Surrogate-model predictions

Task: estimate the ML-estimated HSE06 result for a pair made of antisite C on the Si sublattice and Cl at an interstitial site (C_{Si}–Clᵢ) in 4H-carborundum.
Answer: binding energy (positive means attraction) for C_{Si}× + Clᵢ• ⇌ (C_{Si}-Clᵢ)• 1.52 eV

Q: What does ML-predicted HSE06 give for a pair made of N-site As and Al-site Fe (As_{N}–Fe_{Al}) in aluminium nitride?
A: The binding energy (positive means attraction) for neutral defects is 0.54 eV.